However they are worded, all statements below give machine-learned estimates of the named method's results, not calculations or measurements. Some random noise has been added.

For Fe replacing Ti complexed with C replacing O in rutile (titanium dioxide), ML-predicted HSE gives the complex binding energy (neutral defects, energy cost of separating the pair) as 1.95 eV.
Entry for the Au–B complex (Au_i–B_Si) in zinc-blende Si0.5Ge0.5 (an ordered alloy): ML-predicted HSE pair binding energy (neutral pair from neutral constituents, > 0 is attractive) = 0.7 eV.
Modelling NiAl(110) deposited over 0.56 ML of magnesium on K-terminated KMgF$_3$(001) (remark: this method failed a lab check: a work of adhesion's change between two substrates) with ML-predicted r2SCAN+rVV10, one finds that the relaxed work of separation is 0.4 J m-2.
For the bulk-to-interface segregation energy of the LaSi/Ge(110) heterointerface hosting a single copper interstitial (remark: an idealized interface), ML-predicted r²SCAN yields about -2.1 eV.
Applied to the defect in diamond-cubic germanium (Fd-3m) made by adding one carbon atom in an interstitial position to a monovacancy with three Te substituted in its first shell, ML-predicted HSE gives the interstitial trapping energy (energy before capture minus energy after, neutral charge states throughout) as 1.13 eV.
The ML-predicted HSE prediction for the association energy (positive = bound) for neutral defects of the Ni-Y pair (Ni_{i}–Y_{Si}) in zinc blende SiGe (F-43m, ordered mixed crystal) is 1.9 eV.
With exchange and correlation described by ML-predicted HSE, the interstitial trapping energy for cobalt at an interstitial site added to the Zn4V cluster in diamond cubic silicon (Fd-3m) (remark: all defects neutral) is about 2.0 eV.
According to ML-predicted HSE, the binding energy E$_{b}$ (energy cost of separating the pair) for neutral pair from neutral constituents for an Y-for-Al substitution complexed with the vanadium interstitial in 2H-AlN equals about 0.8 eV.
